Predictions of a model fitted to DFT for known or invented materials

When orthorhombic BaMnSc2S5 (space group Cmcm, no. 63) is calculated with ML-hybrid DFT (HSE06), the predicted band-gap energy (incl. SOC) is 2.18 eV.

We ran ML-DFT (r2SCAN) on InAl3(BO3)4 (space group R32) and found that its E_coh (SOC) is 6.42 eV per atom.

When monoclinic Ba16TiSn7O32 (space group C2/m, no. 12) is calculated with ML-DFT (r2SCAN), the E_coh (SOC) is 5.32 eV per atom.

We ran ML-DFT (r2SCAN) on tetragonal Rh5Os4Ag (space group P4/mmm, no. 123) and found that its DOS at the Fermi level (SOC included) is 0.86 per eV per atom.